Machine-learning estimates, not calculations

We ran surrogate r²SCAN+rVV10 on monoclinic NbTe2 (20-1) with a hexagonal Zn (10-10) overlayer and found that its work of separation is 0.6 J/m². We ran surrogate r²SCAN+rVV10 on orthorhombic AlTaO4 (010) with a D8m W5Si3 (110) overlayer (remark: this method failed a lab check: work of separation) and found that its work of separation is 1.9 J/m². We ran surrogate r²SCAN+rVV10 on tetragonal TiAl (110) with a monoclinic Nb2Se (001) overlayer and found that its work of separation is 1.7 J/m². We ran surrogate r²SCAN+rVV10 on orthorhombic SrCO3 (100) with a tetragonal Ba2TiSi2O8 (100) overlayer and found that its work of separation is 1.1 J/m². When I41/amd Zr9S2(001) on Immm V3B4(001) is calculated with surrogate r²SCAN+rVV10, the work of separation is 4.5 J/m². When tetragonal SrMoO4 (101) with a monoclinic ScTaO4 (010) overlayer is calculated with surrogate r²SCAN+rVV10, the work of separation is 0.9 J/m². When I4/mmm Ba2ZrO4(001) on P213 OsSi(100) is calculated with surrogate r²SCAN+rVV10, the work of separation is 1.4 J/m². We ran surrogate r²SCAN+rVV10 on zinc-blende AgI (110) with a cubic NaF (100) overlayer and found that its work of separation is 0.2 J/m². We ran surrogate r²SCAN+rVV10 on Pm-3m NdCd(100) on I4/m Ti5Se4(110) and found that its work of separation is 1.7 J/m². We ran surrogate r²SCAN+rVV10 on rhombohedral CuGaO2 (01-12) with a hexagonal WSe2 (0001) overlayer and found that its work of separation is 0.4 J/m². When cubic PbS (100) with an orthorhombic V3B4 (001) overlayer is calculated with surrogate r²SCAN+rVV10 (remark: this method failed a lab check: work of separation), the work of separation is 2.4 J/m². When CaFe2O4-type SrY2O4 (001) with a B2 SmRh (100) overlayer is calculated with surrogate r²SCAN+rVV10 (remark: this method failed a lab check: work of separation), the work of separation is 1.9 J/m².